Surrogate-model predictions

Formula & Symmetry & System & Method & Binding energy (F$_{i}^{×}$ + Mn$_{i}^{•••}$ → (F$_{i}$-Mn$_{i}$)$^{•••}$, positive if bound) [eV] \\
\hline
bixbyite indium sesquioxide & Ia-3, No. 206 & F–Mn complex (F$_{i}$–Mn$_{i}$) & ML-estimated HSE06 & 1.07 \\